Estimates, from a fitted model

# ML-estimated thermal conductivity [W/m·K]; ML-estimated highest optical phonon frequency [cm⁻¹]; ML-estimated bulk modulus [GPa]
BiSrBS4, 0.85 861 29.4
TiB1.37Zr0.6, 40.6 692 181
sodium silver iodide NaAg2I3, 0.188 155 16.7
Ba2ZnGe2S7, 1.15 468 42.0
scandium copper bromide ScCuBr5, 1.12 298 13.7
Ca0.9839Sr0.0201Mg0.982Co0.011Mn0.003C2O6, 5.3 1482 98
NbMn3Ge2Te6S2, 0.96 345 33.2
hexagonal Tb2P7Ru12 (P-6), 11.0 456 216